Task: estimate the ML-HSE result for the Al_Si defect in silicon disulfide in #14 (remark: further charges may be stable).
Answer: (+/0) defect level above the top of the valence band 0.35 eV

Q: What does ML-r²SCAN give for Ga2 Ni1 Zr2 in #12?
A: The bulk modulus is 132 GPa.

Q: What does ML-HSEsol give for ordered KTe₃.₅Se₀.₅ in #42?
A: The predicted energy band gap is 0.72 eV.

Q: What does ML-r²SCAN give for Ca3AgGa3 in Amm2?
A: The r2SCAN plasma frequency is 3.60 eV.

Task: estimate the ML-r2SCAN+U result for SmAs3W2O15 in Pna21.
Answer: ε_inf 3.29

Q: What does ML-r2SCAN+rVV10 give for the (010) surface of NbI4 in Cmc21 (from the bulk band edges)?
A: The E_vac − E_VBM is 5.60 eV.

Task: estimate the ML-r2SCAN with HSE06 band edges result for the F_O defect in apatite-type Ba₅V₃O₁₂F (remark: further charges may be stable).
Answer: (+/0) defect level above the top of the valence band 3.76 eV

Q: What does ML-HSE give for the (10-1) surface of TiS3 in P21/m (from the bulk band edges)?
A: The E_vac − E_VBM is 5.61 eV.

Q: What does ML-r²SCAN give for lithium lanthanum orthosilicate(001) surface in #82?
A: The γ_surf is 1.01 J/m2.

Task: estimate the ML-r2SCAN+rVV10 result for amorphous Ga₃₉Se₅₀S₁₁ (remark: a learned potential made the glass).
Answer: density ρ 4.53 g/cm3

Task: estimate the ML-r²SCAN result for N1 Si2(112̄) surface in #12.
Answer: vacuum work function 4.57 eV

Q: What does ML-HSE give for F1 La1 Se3 Si1(101̄0) surface in #190 (from the bulk band edges)?
A: The E_vac − E_VBM is 6.31 eV.